Predictions of a model fitted to DFT for known or invented materials (not simulated directly).

Task: estimate the ML-r²SCAN result for orthorhombic PdO2 (palladium oxide) (space group No. 64).
Answer: average electron effective mass 0.99 m0

Task: estimate the ML-r2SCAN+rVV10 result for monoclinic Tl3In2I5 (thallium indium iodide) (space group No. 12).
Answer: average electron effective mass 0.31 m0

Task: estimate the ML-r²SCAN result for an amorphous SiO2/HfO2 stack with an oxide layer whose cations are 50% lead and 50% titanium (remark: a learned potential made the glass; this method failed a lab check; the HfO2 is largely crystalline).
Answer: shift in threshold voltage -0.487 V

Q: What does ML-r²SCAN give for Ir and Nb on each other's sites in orthorhombic NbIrP (niobium iridium phosphide) (space group No. 62) (charge: 0)?
A: The energy cost of swapping two nearby atoms is 2.52 eV.

Q: What does ML-r²SCAN give for tetragonal Ba3ZrO5 (barium zirconium oxide) (space group No. 118)?
A: The static εr is 27.5.

Task: estimate the ML-r²SCAN result for tetragonal Ga2SiSe (space group No. 122).
Answer: average linear thermal expansion coefficient at room temperature 8.0 10⁻⁶/K

Task: estimate the ML-r²SCAN result for BiSbO3 (space group P4/nmm).
Answer: average electron effective mass 0.39 m0

Task: estimate the ML-r²SCAN result for orthorhombic CaAl3SiN5 (space group No. 20).
Answer: bulk modulus 180 GPa

Task: estimate the ML-r2SCAN+rVV10 result for the (010) surface of As2S3 (space group P21/c) (from the bulk band edges).
Answer: ionization potential (IP) 6.01 eV

Q: What does ML-r²SCAN give for rhombohedral Ti2GePb30O35 (space group No. 146) (remark: without LO-TO splitting)?
A: The maximum zone-center phonon frequency (no LO-TO splitting) is 704 cm⁻¹.

Task: estimate the ML-r²SCAN result for Y4Mg2SnS9 (space group P-3m1).
Answer: heat of formation -1.92 eV/atom

Q: What does ML-HSE06 + spin-orbit coupling give for a gallium arsenide/ZnMgSe (87.5% Zn) heterostructure grown on Al0.3125Ga0.6875As(001) (remark: this method failed a lab check)?
A: The barrier height for electrons going from GaAs to Zn0.875Mg0.125Se is 0.11 eV.